# Values estimated by a neural network (not first-principles results)

ML-r2SCAN+rVV10 with HSE06 band edges run on Ba2CaAl2As4 (#12), substitutional Na on the Ba site, growth conditions most conducive to defect formation (remark: further charges may be stable) finished: formation energy for EF in the middle of the band gap = 0.39 eV
ML-r2SCAN with HSE06 band edges run on AgZnAsO4 (#14), Zn-site vacancy, growth conditions most conducive to defect formation (remark: further charges may be stable) finished: formation energy for EF in the middle of the band gap = 2.54 eV
ML-r2SCAN with HSE06 band edges run on CaSr2O3 (#164), interstitial Ca, growth conditions most conducive to defect formation (remark: further charges may be stable) finished: formation energy for EF in the middle of the band gap = 2.20 eV
ML-r2SCAN with HSE06 band edges run on Y3Al5O12 (#230), Y-site vacancy, growth conditions most conducive to defect formation (remark: further charges may be stable) finished: formation energy for EF in the middle of the band gap = 2.79 eV
ML-r2SCAN with HSE06 band edges run on Ba2LaAg5S6 (#12), substitutional Y on the Ba site, growth conditions most conducive to defect formation (remark: further charges may be stable) finished: formation energy for EF in the middle of the band gap = 1.36 eV
an ML model of the study of a defect (r2SCAN+rVV10, against HSE06's band edges) run on Ag2MgGeSe4 (#82), substitutional Mn on the Ge site (remark: further charges may be stable) finished: formation energy of the defect with the Fermi level at mid-gap, under growth conditions that favour it = 1.00 eV
ML-r2SCAN with HSE06 band edges run on SrCa(SiO3)F2 (#176), F-site vacancy, growth conditions most conducive to defect formation (remark: further charges may be stable) finished: formation energy for EF in the middle of the band gap = -0.22 eV
an ML model of the study of a defect (r2SCAN, against HSE06's band edges) run on InAl2P3 (#9), H interstitial (remark: further charges may be stable) finished: formation energy of the defect with the Fermi level at mid-gap, under growth conditions that favour it = 1.91 eV
ML-r2SCAN with HSE06 band edges run on ZnRh2O4 (#227), substitutional Sc on the Zn site, growth conditions most conducive to defect formation (remark: further charges may be stable) finished: formation energy for EF in the middle of the band gap = 1.38 eV
ML-r2SCAN with HSE06 band edges run on Sc2CrO6 (#29), interstitial Cr, growth conditions most conducive to defect formation (remark: further charges may be stable) finished: formation energy for EF in the middle of the band gap = 0.39 eV
ML-r2SCAN with HSE06 band edges run on chalcopyrite BeGeAs2, substitutional P on the As site, growth conditions most conducive to defect formation (remark: further charges may be stable) finished: formation energy for EF in the middle of the band gap = 0.12 eV
an ML model of the study of a defect (r2SCAN, against HSE06's band edges, with one trapped carrier's self-interaction removed) run on ZnAlPSe (#160), substitutional Sb on the P site (remark: further charges may be stable) finished: formation energy of the defect with the Fermi level at mid-gap, under growth conditions that favour it = 0.70 eV
ML-r2SCAN+rVV10 with HSE06 band edges run on InGaS3 (#36), substitutional Cr on the In site, growth conditions most conducive to defect formation (remark: further charges may be stable) finished: formation energy for EF in the middle of the band gap = 0.60 eV
ML-r2SCAN with HSE06 band edges run on LaPtSbO6 (#149), Sb on the Pt site, growth conditions most conducive to defect formation (remark: further charges may be stable) finished: formation energy for EF in the middle of the band gap = 0.37 eV
ML-r2SCAN with HSE06 band edges run on Si5O(AsO4)6 (#148), substitutional N on the O site, growth conditions most conducive to defect formation (remark: further charges may be stable) finished: formation energy for EF in the middle of the band gap = 4.15 eV
ML-r2SCAN with HSE06 band edges run on Sc3LuO6 (#148), substitutional vanadium on the Lu site, growth conditions most conducive to defect formation (remark: further charges may be stable) finished: formation energy for EF in the middle of the band gap = 0.19 eV